ML estimates for materials that may not exist (not simulated directly):

Crystal	Space group	System	Theory	Remark	Result
CdTi4(AsO4)6	P21/c	Mg on As's site	ML-r2SCAN with HSE06 band edges	further charges may be stable	E(0/−) - E_VBM 1.78 eV
AgZnPS4	Pna21	interstitial B, in the growth that favours it most	ML-r2SCAN with HSE06 band edges	further charges may be stable	defect formation energy E^f for a mid-gap Fermi level 3.06 eV
KSr3Ti2Ta2O12	R-3m	-	ML-r2SCAN	-	formation energy per atom -3.28 eV/atom
orthorhombic BaI₂(100)/rhombohedral Bi(011̄2) interface	-	-	ML-r2SCAN+rVV10	this method failed a lab check	work of separation W_sep 0.28 J m-2
Cu1 K1 Nb1 O4	I4̄, tetragonal	-	ML-HSE06	-	estimated VBM–CBM gap 3.80 eV
Ag1 Cl6 Cu1	R3̄, rhombohedral	-	ML-r2SCAN	-	mh 1.79 m_e
Mg7 N3 Nb1 O6 Ti1(101̄0) surface	P3m1, trigonal	-	ML-r2SCAN	-	E_vac − E_VBM 3.18 eV
Co4 Ir1 Sc5	P4/mmm, tetragonal	-	ML-r2SCAN	-	intraband plasma frequency 3.57 eV